Predictions of a model fitted to DFT for real and hypothetical materials (not calculations):

With ML-r2SCAN, we obtain for orthorhombic PbAg2BaSe4 [I222] a longitudinal sound speed of 2.8 km/s.

Calculations on In2Ru3Cu [R-3m] with ML-r2SCAN yield a longitudinal sound speed of 4.8 km/s.

Calculations on Y2TiBi4WO16 [C2] with ML-r2SCAN+U yield a longitudinal sound speed of 5.0 km/s.

With ML-r2SCAN, we obtain for monoclinic Ta3Zr2HfSi6C12 [P2_1/c] a longitudinal sound speed of 8.1 km/s.

With ML-r2SCAN, we obtain for orthorhombic Pd6Sc5 [Cmmm] a longitudinal sound speed of 4.7 km/s.

Calculations on rhombohedral Sc8GeAs3S4 [R-3m] with ML-r2SCAN yield a longitudinal sound speed of 6.5 km/s.

Calculations on CaFeCo4 [P6/mmm] with ML-r2SCAN yield a longitudinal sound speed of 5.4 km/s.

With ML-r2SCAN, we obtain for orthorhombic CrCu3Se2Te2 [Cmm2] a longitudinal sound speed of 3.2 km/s.